Estimated by a model fitted to DFT

{"compound": "C2/m Ni3Sn4(001) on Pm-3m Ti3AlC(100)", "method": "ML-predicted r2SCAN+rVV10", "work of separation [J/m²]": 3.3}
{"compound": "NbTe2 (20-1)/Ni2Si (001) interface", "method": "ML-predicted r2SCAN+rVV10", "work of separation [J/m²]": 1.3}
{"compound": "LaRh2 (110)/Sn (110) interface", "method": "ML-predicted r2SCAN+rVV10", "work of separation [J/m²]": 2.8}
{"compound": "Pt2Si3 (0001)/SrY2O4 (100) interface", "method": "ML-predicted r2SCAN+rVV10", "remark": "this method failed a lab check: work of separation", "work of separation [J/m²]": 1.3}
{"compound": "Pm-3m HoRh(110) on I4/mcm CuAl2(110)", "method": "ML-predicted r2SCAN+rVV10", "work of separation [J/m²]": 2.9}
{"compound": "W-terminated WC (0001) (tungsten carbide type)/CuAu (101) interface", "method": "ML-predicted r2SCAN+rVV10", "remark": "this method has passed no lab check, and failed one on pairs that react", "work of separation [J/m²]": 3.9}
{"compound": "NbP (103)/PbCl2 (100) interface", "method": "ML-predicted r2SCAN+rVV10", "remark": "this method failed a lab check: work of separation", "work of separation [J/m²]": 0.5}
{"compound": "A15 W (111)/YGa2 (0001) interface", "method": "ML-predicted r2SCAN+rVV10", "work of separation [J/m²]": 4.3}
{"compound": "I4/mcm W2B(211) on Im-3m Li(100)", "method": "ML-predicted r2SCAN+rVV10", "work of separation [J/m²]": 2.5}
{"compound": "AlN (11−20) (wurtzite type)/Pt (001) interface", "method": "ML-predicted r2SCAN+rVV10", "remark": "this method failed its lab check", "work of separation [J/m²]": 2.8}
{"compound": "ZrNi3 (10-10)/LuRh2 (100) interface", "method": "ML-predicted r2SCAN+rVV10", "work of separation [J/m²]": 3.8}
{"compound": "Li3PO4 (110)/CaNb2O4 (010) interface", "method": "ML-predicted r2SCAN+rVV10", "work of separation [J/m²]": 1.5}